Estimates for ideal, clean interfaces

ML-predicted r2SCAN+rVV10 gives R-3m LiPb(01-12) on P6/mmm ScB2(10-11) a work of separation (WoS) of 1.67 J/m^2.

ML-predicted r2SCAN+rVV10 gives MoP (10-11)/TiGe2 (010) a work of separation (WoS) of 2.98 J/m^2.

ML-predicted r2SCAN+rVV10 gives R-3m RbLaO2(0001) on P-3m1 SrMg2N2(0001) a work of separation (WoS) of 0.26 J/m^2.

ML-predicted r2SCAN+rVV10 gives CaS (100)/NdB3O6 (10-1) a work of separation (WoS) of 0.6 J/m^2.

ML-predicted r2SCAN+rVV10 gives P6422 TaSi2(0001) on R-3m RbTbSe2(10-11) (remark: this method failed a lab check: work of separation) a work of separation (WoS) of 0.79 J/m^2.

ML-predicted r2SCAN+rVV10 predicts that Fe (100)/Ba3In2O6 (001) (remark: this method failed a lab check: work of separation) has a work of separation (WoS) of 0.84 J/m^2.

ML-predicted r2SCAN+rVV10 gives VRh3 (110)/Y6WO12 (10-11) (remark: this method failed a lab check: work of separation) a work of separation (WoS) of 2.26 J/m^2.

ML-predicted r2SCAN+rVV10 gives Fe2B (001)/Cu3Au (100) a work of separation (WoS) of 4.38 J/m^2.

ML-predicted r2SCAN+rVV10 predicts that CuAu3 (111)/LiNbO2 (0001) (remark: this method failed a lab check: work of separation) has a work of separation (WoS) of 1.11 J/m^2.

ML-predicted r2SCAN+rVV10 gives LiPd (0001)/Y3Ge4 (001) a work of separation (WoS) of 2.62 J/m^2.

ML-predicted r2SCAN+rVV10 gives Cmc21 WP2(111) on Pnma IrGe(001) a work of separation (WoS) of 2.97 J/m^2.

ML-predicted r2SCAN+rVV10 gives Bi2Te3 (0001)/CrSBr (001) a work of separation (WoS) of 0.19 J/m^2.

ML-predicted r2SCAN+rVV10 gives Re (0001) on olivine-type BeAl2O4 (101) (remark: this method failed a lab check: a work of adhesion's change between two substrates) an interfacial cleavage energy of 1.68 J/m^2.

ML-predicted r2SCAN+rVV10 gives ZrS (001)/YCo5 (0001) a work of separation (WoS) of 2.04 J/m^2.

ML-predicted r2SCAN+rVV10 gives AgMg (110) on caesium chloride-type RuSi (110) (remark: this method has passed no lab check, and failed one on pairs that react) an interfacial cleavage energy of 2.53 J/m^2.

ML-predicted r2SCAN+rVV10 gives Mg2V2O7 (010)/As2Se3 (010) a work of separation (WoS) of 0.27 J/m^2.

ML-predicted r2SCAN+rVV10 predicts that HfGe2 (001)/CuSe2 (010) has a work of separation (WoS) of 1.35 J/m^2.

ML-predicted r2SCAN+rVV10 predicts that MoN (10-10)/ZnSe (100) (remark: this method failed a lab check: work of separation) has a work of separation (WoS) of 1.39 J/m^2.

ML-predicted r2SCAN+rVV10 predicts that RuO2 (110)/Sr (0001) has a work of separation (WoS) of 3.44 J/m^2.

ML-predicted r2SCAN+rVV10 predicts that HgCdO2 (100)/PbF4 (001) has a work of separation (WoS) of 0.6 J/m^2.

ML-predicted r2SCAN+rVV10 gives P4/mmm CuAu(001) on Fd-3m Pd13Te3(100) a work of separation (WoS) of 3.36 J/m^2.

ML-predicted r2SCAN+rVV10 gives Ru5Si3 (110)/KBr (110) (remark: this method failed a lab check: work of separation) a work of separation (WoS) of 0.66 J/m^2.

ML-predicted r2SCAN+rVV10 predicts that P63/mmc Ti2GaN(0001) on Pna21 ZnCl2(110) (remark: this method failed a lab check: work of separation) has a work of separation (WoS) of 2.03 J/m^2.

ML-predicted r2SCAN+rVV10 predicts that Fd-3m LiGa(110) on Fm-3m NiSi2(110) has a work of separation (WoS) of 1.63 J/m^2.